Estimates, from a fitted model

# ML-estimated formation enthalpy [eV/atom]
Nb5B3 = -0.65
Cd0.99Ga0.01O = -1.34
germanium monoxide = -1.41
ReAgSe4 = -0.25
Ta3N = -0.74
Fe2CdS4 = -0.60
Zr0.82Sc0.18O1.9259 = -3.79
VAlO = -1.71